Compound; Space group; Functional; Remark; Result
Br₁₂Pb₃Tl₅; P-62m, hexagonal; ML-r²SCAN+rVV10; -; DOS at the Fermi level 0.535 per eV per atom
gadolinium oxycarbonate; Cmcm, orthorhombic; ML-r²SCAN; -; C66 44.8 GPa
C6H4PbS2; P21/c; ML-r²SCAN+rVV10; -; bandgap calculated with spin–orbit coupling (SOC) 1.06 eV
YIn–H-terminated diamond(001) interface; -; ML-r²SCAN with HSE06 band edges; this method failed a lab check; p-SBH 1.33 eV